A fitted model's guesses for known or invented materials (not first-principles results):

[ML-r2SCAN+rVV10 with HSE06 band edges] monolayer WSSe (Se side down)/Mg(0001) (remark: this method failed a lab check): n-type Schottky barrier = 0.66 eV